Output of a DFT surrogate for known or invented materials:

crystal  space group  functional  permittivity at 633 nm (ε1)
SrNi$_2$Lu  R$\bar{3}$m  ML-DFT-r2SCAN  -2
La2Mg2Sn2Sb9  Cmmm  ML-r2SCAN+rVV10  0
Pt$_2$AuBi$_4$  Fd$\bar{3}$m  ML-DFT-r2SCAN  0
Y$_6$Zn$_2$Sn$_3$Au$_3$  Immm  ML-DFT-r2SCAN  1
AgAl₄Ga₂Rh  Amm2  ML-DFT-r2SCAN  0
PrCuGeF  P2/m  ML-DFT-r2SCAN  8
BaPd$_2$Al$_9$  P6/mmm  ML-DFT-r2SCAN  -2
TiRhGa2  P4/mmm  ML-DFT-r2SCAN  -1